tetragonal Mg6Cu4Ag7Pd (space group P4mm)
functional: ML-r2SCAN, quasi-harmonic to first order
average linear CTE at 300 K (r2SCAN): 19 ×10⁻⁶ K⁻¹